Crystal, Space group, Theory, Remark, Highest-frequency Γ mode without LO–TO splitting [1/cm]
Nb3PbC2S2, R-3m, ML-r²SCAN, without LO-TO splitting, 594
CuSc5Te8, F-43m, ML-r²SCAN+rVV10, without LO-TO splitting, 258
MgSnAsP, I212121, ML-r²SCAN+rVV10, without LO-TO splitting, 344
Bi3MgCrS7, P63, ML-r²SCAN+rVV10, without LO-TO splitting, 362
LaCuN2, Pmmn, ML-r²SCAN, without LO-TO splitting, 812
AlBaO2I, I4mm, ML-r²SCAN+D4, without LO-TO splitting, 694
CuCr3O8, C2/m, ML-r²SCAN+U, without LO-TO splitting, 941
Cu2MgIn2S5, Cm, ML-r²SCAN+rVV10, without LO-TO splitting, 380
TaNbCoO6, R3, ML-r²SCAN+U, without LO-TO splitting, 872
Ba3GeP4, Pnma, ML-r²SCAN, without LO-TO splitting, 415
Sr4Ta2In2SiS14, P21, ML-r²SCAN, without LO-TO splitting, 544
C10H16O2, Cc, ML-r²SCANh, without LO-TO splitting, 3160